{"compound": "Ag2GaInO4", "space_group": "#8", "method": "ML-r2SCAN meta-GGA", "average electron effective mass [m_e]": 0.30}
{"compound": "Al2Ge4O11", "space_group": "#2", "method": "ML-r2SCAN meta-GGA", "average electron effective mass [m_e]": 0.44}
{"compound": "SnPbK2Br6", "space_group": "#146", "method": "ML-r²SCAN+rVV10", "average electron effective mass [m_e]": 0.77}
{"compound": "C10H12BrNO3", "space_group": "#4", "method": "ML-r²SCAN+rVV10", "average electron effective mass [m_e]": 7.2}
{"compound": "PS3", "space_group": "#5", "method": "ML-r²SCAN+rVV10", "average electron effective mass [m_e]": 1.23}
{"compound": "AlGa2AsSe3", "space_group": "#8", "method": "ML-r²SCAN+rVV10", "average electron effective mass [m_e]": 0.171}
{"compound": "Sn3Rb2GeTe3S2", "space_group": "#2", "method": "ML-r²SCAN+rVV10", "average electron effective mass [m_e]": 0.44}
{"compound": "AgPbO5As", "space_group": "#15", "method": "ML-r2SCAN meta-GGA", "average electron effective mass [m_e]": 0.36}